Estimates from a network trained on simulations for real and hypothetical materials.

- amorphous Cu75Si25: ML-r2SCAN (remark: a learned potential made the glass) formation energy per atom -0.01 eV/atom
- Sc3Ru3CP2 (P-62m, No. 189): ML-r2SCAN unscreened plasma frequency 3.68 eV